Compound & Space group & Theory & Static ε_r \\
\hline
Ba3Fe2Si4O14 & C2, monoclinic & ML-r2SCAN+U and HSE06 & 10 \\